Estimates, from a fitted model

Columns: ML-estimated band gap [electron volts]; ML-estimated highest zone-center phonon frequency [cm-1]; ML-estimated mean atomic volume [Å³ per atom]
monoclinic CeTl₂S₇F₂ (P2₁/c, No. 14): 1.83 580 23.5
RbCaCl₃: 7.86 260 30.3
KCsSe₀.₂₅S₀.₇₅: 2.98 180 37.0
W0.98Te0.02O3: 2.77 1000 13.66
orthorhombic CsCa₂P₃O₁₀ (Pna2₁, No. 33): 7.08 1200 15.30
Cl₀.₉₅F₀.₀₅: 3.36 660 27.5
Lu₀.₁₂VHo₀.₈₈O₄: 3.74 890 13.21
cubic Rb₂AgBiF₆ (Fm-3m, No. 225): 3.62 460 19.28